formula	symmetry	case	functional	ΔE for site exchange of a nearby atom pair [eV]
CaSn3Sb4	Pnma	single Sb ↔ Sn site swap, charge: 0	ML-r2SCAN+rVV10	0.12
Li2W2O7	P-1	Li and W on each other's sites, charge: 0	ML-DFT (r2SCAN)	3.22
Sb2S3	P21/c	Sb and S on each other's sites, charge: 0	ML-r2SCAN+rVV10	2.18
Sc2Mg2Cu2GaZn	P-4m2	Cu and Zn on each other's sites, charge: 0	ML-DFT (r2SCAN)	-0.05
Sr2Si3MoH7Rh	Pnma	single H ↔ Rh site swap, charge: 0	ML-DFT (r2SCAN)	1.67
Li4Pt	I4/m	single Pt ↔ Li site swap, charge: 0	ML-r2SCAN+rVV10	1.95
HgBe4TeSe3	Cm	single Hg ↔ Be site swap, charge: 0	ML-r2SCAN+rVV10	0.52
Co3Si33Ge4C31	P3m1	Si and C on each other's sites, charge: 0	ML-DFT (r2SCAN)	1.80
Ni2NbSb	Fm-3m	Ni and Nb on each other's sites, charge: 0	ML-DFT (r2SCAN)	0.98
VAl3	I4/mmm	single Al ↔ V site swap, charge: 0	ML-DFT (r2SCAN)	3.14
NiAuSe2	P6_3/mmc	single Ni ↔ Au site swap, charge: 0	ML-r2SCAN+rVV10	1.38
MoGa12	Im-3	single Ga ↔ Mo site swap, charge: 0	ML-DFT (r2SCAN)	2.20
SbTe	P-3m1	single Sb ↔ Te site swap, charge: 0	ML-r2SCAN+rVV10	0.29
Cd2MnS3	Cm	single Cd ↔ S site swap, charge: 0	ML-r2SCAN+rVV10	5.49
Eu4Fe4O11	Cmmm	single Fe ↔ Eu site swap, charge: 0	ML-r2SCAN+U	2.60
SrV2O5	Pmmn	Sr and V on each other's sites, charge: 0	ML-DFT (r2SCAN)	3.24
PtSnO4	I4/m	Pt and Sn on each other's sites, charge: 0	ML-DFT (r2SCAN)	0.48
IrAs2	P2_1/c	single As ↔ Ir site swap, charge: 0	ML-DFT (r2SCAN)	5.23
Tl2Hg7O6	P21212	Tl and Hg on each other's sites, charge: 0	ML-DFT (r2SCAN)	0.44
MgSiN2	Pna2_1	single Si ↔ Mg site swap, charge: 0	ML-DFT (r2SCAN)	3.45
Sc5Ga3	Pnma	single Ga ↔ Sc site swap, charge: 0	ML-DFT (r2SCAN)	2.22
BaPtAs2O5	Pnma	Ba and Pt on each other's sites, charge: 0	ML-DFT (r2SCAN)	4.01
Cs3CoFe3O8	P1	single Cs ↔ Fe site swap, charge: 0	ML-r2SCAN+U	3.36
K2N2SO5	Pnma	single S ↔ N site swap, charge: 0	ML-DFT (r2SCAN)	2.95
CoRh	P-6m2	single Rh ↔ Co site swap, charge: 0	ML-DFT (r2SCAN)	0.16
HfGeO	P4/nmm	Ge and O on each other's sites, charge: 0	ML-DFT (r2SCAN)	5.67
Hf3Sn	Pm-3n	single Sn ↔ Hf site swap, charge: 0	ML-DFT (r2SCAN)	1.17
Ti3Ta3Sn2	R32	single Sn ↔ Ti site swap, charge: 0	ML-DFT (r2SCAN)	0.54
BaRu	Pnma	Ru and Ba on each other's sites, charge: 0	ML-DFT (r2SCAN)	4.34
Sc2Ni6P5	I4/mmm	single Ni ↔ Sc site swap, charge: 0	ML-DFT (r2SCAN)	3.13
Y2Sn3Te6	Cm	single Y ↔ Sn site swap, charge: 0	ML-r2SCAN+rVV10	-0.09
Bi2In4Se9	P2_1/m	single Bi ↔ In site swap, charge: 0	ML-r2SCAN+rVV10	0.78